Estimated by a model fitted to DFT

{"compound": "P63/mmc Ti2InN(0001) on R-3c TeO3(01-12)", "method": "surrogate r2SCAN+rVV10", "remark": "this method failed a lab check: work of separation", "work of separation per unit area [J/m2]": 10.6}
{"compound": "TaB(001) (Cmcm) covered by Ga(001) (Cmce)", "method": "surrogate r2SCAN+rVV10", "work of separation per unit area [J/m2]": 3}
{"compound": "GeO2(101) (P4_2/mnm) covered by BaAl2O4(0001) (P6_322)", "method": "surrogate r2SCAN+rVV10", "work of separation per unit area [J/m2]": 2}
{"compound": "NiTe2(0001) (P-3m1) covered by TiRu(111) (Pm-3m)", "method": "surrogate r2SCAN+rVV10", "work of separation per unit area [J/m2]": 2.6}